Estimates, from a fitted model

For each compound: ML-estimated atomic volume [Å³]; ML-estimated Debye temperature [kelvin]; ML-estimated bulk modulus K [GPa]; ML-estimated melting point [K]; ML-estimated heat of formation [eV atom⁻¹]
SmAlPbO4 is 13.99 359 100 1618 -2.91
RhNi$_7$ is 11.35 437 192 1683 -0.02
NaTl2GeF6 is 16.02 222 38.5 784 -2.37
NbInSn2O6 (R3) is 15.16 287 46.4 1190 -2.03
K2Zr(AlO3)2 is 13.79 518 100 1831 -3.18
H$_6$WC$_5$N$_2$O$_2$ is 10.58 284 15.0 577 -0.32
La6CoSn2S14 is 23.7 260 57 1580 -1.83
La$_6$S$_4$N$_3$Cl is 23.1 265 68 1837 -2.26
Cs$_2$ZnSi$_3$S$_8$ is 26.7 217 20.9 1023 -1.17
CdH$_2$O$_2$SIN$_3$ is 15.72 194 18.1 574 -0.35
Cu$_2$NS$_{0.3}$O$_{2.7}$ (P2$_1$/c) is 12.14 311 62 881 -0.62
Ni$_3$Y$_{22}$H$_8$ is 22.8 264 56 1249 -0.42
Y0.8Ca0.2CrO3 is 10.94 627 205 2474 -3.16
TaH6C2SeCl5 is 17.06 171 10.4 442 -0.68
AgC4O3N3H6Se is 11.04 238 16.1 468 -0.33
AgCr$_{0.665}$Lu$_{0.335}$Se$_2$ is 21.3 186 61 1292 -0.76
NaSm$_3$GeS$_7$ is 21.5 289 65 1484 -1.79
Ca$_{1.36}$Nd$_{0.64}$CoO$_4$ (I4/mmm) is 12.15 455 134 1769 -2.63
GeCoNi (P6$_3$/mmc) is 11.62 371 188 1260 -0.25
In2ReO5 is 12.10 410 180 1723 -1.77
Zr$_2$AlH$_5$SI$_3$ (P2$_1$/c) is 21.5 187 17.9 877 -0.79
KCr$_2$InH$_4$O$_{10}$ (C2/m) is 12.27 323 32.1 786 -1.55
RbZnCO$_3$F is 13.95 344 58 1061 -2.07
K4AlZn2I11 is 40.4 116 11.9 643 -1.21